Neural-network predictions for possibly hypothetical materials (not first-principles results):

ML-r2SCAN meta-GGA run on Ba2YSi3B22 (P4/mmm) finished: ρλ = 40.1 ×10⁻¹⁶ Ω m²
ML-r2SCAN meta-GGA run on Ba2IrS4 (I4/mmm) finished: ρλ = 32.1 ×10⁻¹⁶ Ω m²
ML-r2SCAN meta-GGA run on CaSi2 (calcium disilicide) (I41/amd) finished: ρλ = 22.7 ×10⁻¹⁶ Ω m²
ML-r2SCAN meta-GGA run on ZnNiSbPt6 (Cmmm) finished: ρλ = 18.1 ×10⁻¹⁶ Ω m²
ML-r2SCAN meta-GGA run on Sr3Pd2Zr3 (Cmcm) finished: ρλ = 30.4 ×10⁻¹⁶ Ω m²
ML-r2SCAN meta-GGA run on Mn6FePt (P4/mmm) finished: ρλ = 17.3 ×10⁻¹⁶ Ω m²
ML-r2SCAN meta-GGA run on CaAlSn2 (I4/mmm) finished: ρλ = 21.3 ×10⁻¹⁶ Ω m²
ML-r2SCAN meta-GGA run on Dy11P4In9 (Cmmm) finished: ρλ = 37.7 ×10⁻¹⁶ Ω m²
ML-r2SCAN meta-GGA run on Mg3Bi2 (magnesium bismuthide) (Pnma) finished: ρλ = 321 ×10⁻¹⁶ Ω m²
ML-r2SCAN meta-GGA run on Ti3Ta2Mo (P-1) finished: ρλ = 11.8 ×10⁻¹⁶ Ω m²
ML-r2SCAN meta-GGA run on Ta5Nb4V (P4/mmm) finished: ρλ = 7.0 ×10⁻¹⁶ Ω m²
ML-r2SCAN meta-GGA run on ZrNiPt2 (P4/mmm) finished: ρλ = 47.8 ×10⁻¹⁶ Ω m²
ML-r2SCAN meta-GGA run on Pt12ZnIn3 (P4/mmm) finished: ρλ = 10.2 ×10⁻¹⁶ Ω m²
ML-r2SCAN meta-GGA run on Sr6MnPdIn (P312) finished: ρλ = 58.2 ×10⁻¹⁶ Ω m²
ML-r2SCAN meta-GGA run on Pd4Zn2GaSn (P4/mmm) finished: ρλ = 9.0 ×10⁻¹⁶ Ω m²
ML-r2SCAN meta-GGA run on PdCu2Sn (Pmmn) finished: ρλ = 9.6 ×10⁻¹⁶ Ω m²
ML-r2SCAN meta-GGA run on CaLaY7PtAu4 (Amm2) finished: ρλ = 26.3 ×10⁻¹⁶ Ω m²
ML-r2SCAN meta-GGA run on CaYMgAl (F-43m) finished: ρλ = 25.1 ×10⁻¹⁶ Ω m²
ML-r2SCAN meta-GGA run on Co2V (P6/mmm) finished: ρλ = 12.8 ×10⁻¹⁶ Ω m²
ML-r2SCAN meta-GGA run on Cr3GaRu2 (P63/mmc) finished: ρλ = 16.0 ×10⁻¹⁶ Ω m²
ML-r2SCAN meta-GGA run on Mg5Pt2Au (Pbam) finished: ρλ = 14.4 ×10⁻¹⁶ Ω m²
ML-r2SCAN meta-GGA run on La3Zr3MnAs2 (P-62m) finished: ρλ = 31.8 ×10⁻¹⁶ Ω m²
ML-r2SCAN meta-GGA run on Ag2InZn (R3m) finished: ρλ = 10.5 ×10⁻¹⁶ Ω m²
ML-r2SCAN meta-GGA run on Y2Th2As2Pd5 (Pmm2) finished: ρλ = 31.5 ×10⁻¹⁶ Ω m²
ML-r2SCAN meta-GGA run on TaPdPtCu (P42/mmc) finished: ρλ = 18.5 ×10⁻¹⁶ Ω m²
ML-r2SCAN meta-GGA run on Mn2CuIr3Ru6 (Pmm2) finished: ρλ = 12.2 ×10⁻¹⁶ Ω m²
ML-r2SCAN meta-GGA run on Mg2Au2Zn7 (Pm) finished: ρλ = 12.8 ×10⁻¹⁶ Ω m²
ML-r2SCAN meta-GGA run on Sc3Ni4Al4 (Immm) finished: ρλ = 13.7 ×10⁻¹⁶ Ω m²
ML-r2SCAN meta-GGA run on Fe2Co2Ni (I4/mmm) finished: ρλ = 7.8 ×10⁻¹⁶ Ω m²
ML-r2SCAN meta-GGA run on Pt2CoCu (R32) finished: ρλ = 9.5 ×10⁻¹⁶ Ω m²
ML-r2SCAN+rVV10 run on AuNb2Se6 (C2/m) finished: ρλ = 42.2 ×10⁻¹⁶ Ω m²
ML-r2SCAN meta-GGA run on Ru6ZnGe5 (P-6m2) finished: ρλ = 13.3 ×10⁻¹⁶ Ω m²